Crystal  Symmetry  Case  Functional  Remark  Result
ZnBAsSe  R3m, no. 160  (11-20) surface plane, from the bulk band edges  ML-hybrid DFT (HSE06)  -  ionization potential 5.3 eV
GeP  C2/m  O on P's site, in the growth that favours it most  ML-r²SCAN+rVV10 with HSE06 band edges  further charges may be stable  defect formation enthalpy with the Fermi energy at midgap 2.0 eV
MgF2 (magnesium difluoride)  P4_2/mnm, no. 136  magnesium-site manganese (MnMg)  ML-r²SCAN with HSE06 band edges  further charges may be stable  (0/1-) CTL above the VBM 8.6 eV
Cs2MnSe2  Immm  -  ML-r²SCAN+rVV10  -  m_e* 0.5 m₀